Estimates from a network trained on simulations for known or invented materials (not calculations).

At the ML-r²SCAN level, monoclinic Rh4AuIn in C2/m shows an elastic stiffness constant C11 of 310 GPa. According to ML-r²SCAN, hexagonal Cd3FeN3 in P6_3/m has an elastic stiffness constant C11 of 151 GPa. At the ML-r²SCAN level, KCu2Ge2 in I4/mmm shows an elastic stiffness constant C11 of 104 GPa. According to ML-r²SCAN, orthorhombic Ca3Cu2Fe9 in Immm has an elastic stiffness constant C11 of 129 GPa. At the ML-r²SCAN level, orthorhombic YMgRu in Cmce shows an elastic stiffness constant C11 of 114 GPa. According to ML-r²SCAN+U, tetragonal Ba3BSbO7 in I4mm has an elastic stiffness constant C11 of 167 GPa. According to ML-r²SCAN, tetragonal Ag2MnAlS4 in I-4 has an elastic stiffness constant C11 of 80 GPa. At the ML-r²SCAN level, hexagonal ThPdIn in P-62m shows an elastic stiffness constant C11 of 155 GPa.